Output of a DFT surrogate for materials that may not exist (not calculations).

[ML-r2SCAN with HSE06's shift] amorphous Hf64Al22Zn14 oxide (remark: a learned potential made the glass; this method failed a lab check): predicted Tauc gap = 5.39 eV
[ML-r2SCAN with HSE06's shift] amorphous Sn11Se65S24 (remark: a learned potential made the glass; this method failed a lab check): predicted Tauc gap = 1.49 eV
[ML-r2SCAN with HSE06's shift] amorphous Sb18Ge26Se36Te20 (remark: a learned potential made the glass; this method failed a lab check): predicted Tauc gap = 0.85 eV
[ML-r2SCAN with HSE06's shift] amorphous N42Sr42La16 oxide (remark: a learned potential made the glass; this method failed a lab check): predicted Tauc gap = 4.15 eV
[ML-r2SCAN with HSE06's shift] strontium-arsenic-selenium glass (19 at.% Sr, 21 at.% As and 60 at.% Se) (remark: a learned potential made the glass; this method failed a lab check): predicted Tauc gap = 1.89 eV
[ML-r2SCAN with HSE06's shift] arsenic-phosphorus-tellurium-selenium glass (27 at.% As, 6 at.% P, 48 at.% Te and 19 at.% Se) (remark: a learned potential made the glass; this method failed a lab check): predicted Tauc gap = 0.79 eV
[ML-r2SCAN with HSE06's shift] Ge-Al-Hf-O glass (cation ratio Ge:Al:Hf = 56:40:4) (remark: a learned potential made the glass; this method failed a lab check): predicted Tauc gap = 4.59 eV
[ML-r2SCAN with HSE06's shift] amorphous Zn71Ta29 oxide (remark: a learned potential made the glass; this method failed a lab check): predicted Tauc gap = 3.94 eV
[ML-r2SCAN with HSE06's shift] Ta-Y-Sr-O glass (cation ratio Ta:Y:Sr = 66:18:16) (remark: a learned potential made the glass; this method failed a lab check): predicted Tauc gap = 4.89 eV
[ML-r2SCAN with HSE06's shift] germanium-tellurium-selenium glass (14 at.% Ge, 19 at.% Te and 67 at.% Se) (remark: a learned potential made the glass; this method failed a lab check): predicted Tauc gap = 1.22 eV
[ML-r2SCAN with HSE06's shift] amorphous La62Pb15Hf14Bi9 oxide (remark: a learned potential made the glass; this method failed a lab check): predicted Tauc gap = 3.36 eV
[ML-r2SCAN with HSE06's shift] amorphous Si70Zr30 oxide (remark: a learned potential made the glass; this method failed a lab check): predicted Tauc gap = 5.88 eV
[ML-r2SCAN with HSE06's shift] gallium-antimony-tellurium-selenium glass (12 at.% Ga, 10 at.% Sb, 57 at.% Te and 21 at.% Se) (remark: a learned potential made the glass; this method failed a lab check): predicted Tauc gap = 0.69 eV
[ML-r2SCAN with HSE06's shift] amorphous Al39Zr32Ge22B7 oxide (remark: a learned potential made the glass; this method failed a lab check): predicted Tauc gap = 5.38 eV
[ML-r2SCAN with HSE06's shift] amorphous Ge28Si16Sb17Te39 (remark: a learned potential made the glass; this method failed a lab check): predicted Tauc gap = 0.53 eV
[ML-r2SCAN with HSE06's shift] gallium-silicon-selenium glass (34 at.% Ga, 38 at.% Si and 28 at.% Se) (remark: a learned potential made the glass; this method failed a lab check): predicted Tauc gap = 1.22 eV